Crystal & Functional & Remark & Density [g/cm³] \\
\hline
amorphous Li57Bi43 oxide & ML-r²SCAN+rVV10 & a learned potential made the glass & 6.34 \\
a-P$_{38}$Ga$_{6}$Te$_{46}$Ge$_{10}$ & ML-r²SCAN+rVV10 & a learned potential made the glass & 4.73 \\
amorphous 62HfO$_{2}$–27MgO–11PbO (mol%) & ML-r²SCAN+rVV10 & a learned potential made the glass & 8.17 \\
amorphous Zn35Te57Se8 & ML-r²SCAN+rVV10 & a learned potential made the glass & 5.41 \\
amorphous Sb41As24Ge29Sn6 & ML-r²SCAN+rVV10 & a learned potential made the glass & 5.79 \\
amorphous Zn28Si28In22Sn22 oxide & ML-r²SCAN+rVV10 & a learned potential made the glass & 5.18 \\
a-Al$_{0.42}$Si$_{0.33}$Zr$_{0.2}$B$_{0.05}$O$_{0.559}$N$_{0.804}$ & ML-r²SCAN+rVV10 & a learned potential made the glass & 3.61 \\
a-Ga$_{16}$Ge$_{16}$Te$_{68}$ & ML-r²SCAN+rVV10 & a learned potential made the glass & 5.39 \\
a-Mg$_{17}$Te$_{83}$ & ML-r²SCAN+rVV10 & a learned potential made the glass & 5.37 \\
Ni$_{63}$Zr$_{19}$Ti$_{18}$ metallic glass & ML-DFT-r2SCAN & a learned potential made the glass & 7.64 \\
Fe$_{50}$Ti$_{36}$B$_{14}$ metallic glass & ML-DFT-r2SCAN & a learned potential made the glass & 6.11 \\
amorphous 76SiO$_{2}$–20MgO–4TiO$_{2}$ (mol%) & ML-r²SCAN+rVV10 & a learned potential made the glass & 2.45 \\
amorphous 59.2ZrO$_{2}$–23.2Ta$_{2}$O$_{5}$–12.7Nb$_{2}$O$_{5}$–4.9B$_{2}$O$_{3}$ (mol%) & ML-r²SCAN+rVV10 & a learned potential made the glass & 5.95 \\
amorphous 45.5Al$_{2}$O$_{3}$–36.4Y$_{2}$O$_{3}$–18.2HfO$_{2}$ (mol%) & ML-r²SCAN+rVV10 & a learned potential made the glass & 4.81 \\
amorphous 71.6Al$_{2}$O$_{3}$–16.5ZrO$_{2}$–7.3Nb$_{2}$O$_{5}$–4.6La$_{2}$O$_{3}$ (mol%) & ML-r²SCAN+rVV10 & a learned potential made the glass & 3.86 \\
amorphous Sb32Ga20Te48 & ML-r²SCAN+rVV10 & a learned potential made the glass & 5.67 \\